Neural-network predictions for materials that may not exist:

ML-r2SCAN+rVV10 gives amorphous Mg74Sc26 oxide (remark: a learned potential made the glass) a Young's modulus of 127 GPa. ML-r2SCAN on a learned potential's paths gives Sr vacancy hopping in monoclinic SrGe4O9 (Cm, No. 8) (ion charge: 2, path: the easiest) an activation energy for migration of 1.9 eV. ML-r2SCAN+rVV10 predicts that orthorhombic InCdPS (Pmn2_1, No. 31) has a K0 of 65 GPa. ML-r2SCAN gives an amorphous SiO2/HfO2 gate stack with 50% Eu–50% Sr oxide dipole layer (remark: a learned potential made the glass; this method failed a lab check; the HfO2 is largely crystalline) a Vth change of -0.84 V. ML-r2SCAN predicts that the Ag–Zn exchange defect in hexagonal Zn7Ag12Sr2 (P-6, No. 174) (charge: 0) has a formation energy of a close antisite pair of -0.1 eV. ML-HSE06 predicts that tetragonal AlBeBO4 (I4mm, No. 107) has a predicted VBM–CBM gap of 6.9 eV. an ML model of the study of adsorption in HSE06+D4 (starting from r2SCAN's structures) predicts that tetragonal In3AgBa4 (112) (P4/mmm, No. 123) has a HSE06-D4 adsorption energy of CO of -0.9 eV. ML-HSE06 with spin–orbit coupling gives Si0.5Ge0.5/Zn0.625Mg0.375S0.6875Se0.3125 on Ge(110) (remark: this method failed a lab check) an Ec(second layer) - Ec(first layer) of 0.2 eV. ML-r2SCAN+rVV10 predicts that Pt (001) on a Ta-ended ε-TaN-structured TaN (0001) substrate (remark: this method failed a lab check) has a separation work of 6.5 J/m². ML-r2SCAN gives monoclinic Au3O8Zr2 (P2_1/c, No. 14) (remark: without LO-TO splitting) a top zone-centre optical mode of 742 cm-1. ML-r2SCAN+rVV10 gives amorphous Sn56Ge21Se23 (at.%) (remark: a learned potential made the glass) a Young's modulus of 43 GPa. ML-r2SCAN predicts that cubic MgTa (201) (P2_13, No. 198) has a γ_surf of 1.6 J/m². ML-r2SCAN predicts that Re3Mn on amorphous Al2O3 (remark: a learned potential made the glass; this method failed a lab check) has an effective work function of 4.2 eV. ML-r2SCAN gives tetragonal Sn2Ag2Y (P4/nmm, No. 129) a bulk resistivity at room temperature of 27 μΩ-cm. ML-r2SCAN+rVV10 predicts that rhombohedral CdZn4Mg3Te8 (R3m, No. 160) has a r2SCAN-BTE orientationally averaged lattice thermal conductivity at room temperature in the isotopically pure limit of 7 W/(m·K). ML-r2SCAN predicts that Pt3Be on amorphous HfSiO4 (remark: a learned potential made the glass) has an unrelaxed work of separation of 1.1 J/m². ML-r2SCAN predicts that orthorhombic IrPdSm (Imma, No. 74) has a K0 of 165 GPa. ML-r2SCAN gives the (011) surface of InGaAsP (I212121) an ionization potential (IP) of 5.2 eV. ML-r2SCAN gives amorphous SiO2/HfO2 with an oxide layer of 75% Ta and 25% Tl (remark: a learned potential made the glass; this method failed a lab check; the HfO2 is largely crystalline) a Vth change of -0.45 V. ML-r2SCAN gives CuAl2 deposited on GaN (000-1) an areal energy density of the interface of -0.6 J/m². ML-r2SCAN+rVV10 with HSE06 band edges gives F incorporated on the Te sublattice (FTe) in tetragonal CdHgTe2 (I-42m, No. 121) (at the allowed chemical potentials that minimize its formation energy) (remark: further charges may be stable) an E_form (EF at midgap) of 1.2 eV. ML-r2SCAN predicts that hexagonal Ni2AlTi3 (10-10) (P6_3/mmc, No. 194) has a γ_surf of 2.1 J/m². ML-r2SCAN with HSE06 band edges gives Al incorporated on the Ge sublattice (AlGe) in trigonal GeO2 (P3_221, No. 154) (at the allowed chemical potentials that minimize its formation energy) (remark: further charges may be stable) an E_form (EF at midgap) of 1.4 eV. ML-DD-RSH-CAM with spin-orbit coupling gives tetragonal Zn3Te2Cl2 (P-4m2, No. 115) a predicted VBM–CBM gap of 2.8 eV.